compound, functional, remark, Young's modulus [GPa]
C71H29 glass (density 2.086 g/cm³), ML-r²SCAN+rVV10, a learned potential made the glass, 207
amorphous P84Sr16 oxynitride with 62% N, ML-r²SCAN+rVV10, a learned potential made the glass, 110
(Nb2O5)0.529(SiO2)0.347(Ga2O3)0.124 glass, ML-r²SCAN+rVV10, a learned potential made the glass, 63
non-crystalline Co51Ni21Si5B23 (at.%), ML-r²SCAN, a learned potential made the glass; the modulus is about 15% above a fully relaxed glass's, 173
(HfO2)0.74(WO3)0.26 glass, ML-r²SCAN+rVV10, a learned potential made the glass, 100
amorphous Zn84W9Ga7 oxide, ML-r²SCAN+rVV10, a learned potential made the glass, 85
(HfO2)0.683(Nb2O5)0.198(SiO2)0.12 glass, ML-r²SCAN+rVV10, a learned potential made the glass, 110
amorphous Bi35Mg24C22Al19 oxide, ML-r²SCAN+rVV10, a learned potential made the glass, 66
amorphous Cu48Ca45B7, ML-r²SCAN, a learned potential made the glass; the modulus is about 15% above a fully relaxed glass's, 33
Al26B74 glass (at.%), ML-r²SCAN, a learned potential made the glass; the modulus is about 15% above a fully relaxed glass's, 179
Ge48Sb15Se37 glass (at.%), ML-r²SCAN+rVV10, a learned potential made the glass, 37
(GeO2)0.742(Bi2O3)0.258 glass, ML-r²SCAN+rVV10, a learned potential made the glass, 52
Bi0.6Si0.25Zr0.15O1.19N0.34 glass, ML-r²SCAN+rVV10, a learned potential made the glass, 69
Ge12As80Sb8 glass (at.%), ML-r²SCAN+rVV10, a learned potential made the glass, 32
(La2O3)0.308(TiO2)0.476(Sc2O3)0.091(ZrO2)0.126 glass, ML-r²SCAN+rVV10, a learned potential made the glass, 100
non-crystalline W71Ta18Ni11 (at.%), ML-r²SCAN, a learned potential made the glass; the modulus is about 15% above a fully relaxed glass's, 203